formula; space group; functional; remark; result
(170)-oriented orthorhombic intermetallic LuPdCu2 surface; Cmcm, no. 63; ML-r²SCAN; -; WF 3.72 eV
Hf2RhIr3Si4; R3m; ML-r²SCAN; -; plasma frequency ωp 3.72 eV
crystalline W3VN4 on amorphous ZrO2; -; ML-r²SCAN; a learned potential made the glass; unrelaxed work of separation 2.49 J/m²
Si1−xGex (x = 0.65625)/Si1−xGex (x = 0.9375) heterostructure on a (001) Si substrate; -; ML-HSE06+SOC; this method failed a lab check; valence-band edge of Si0.34375Ge0.65625 above that of Si0.0625Ge0.9375 -0.30 eV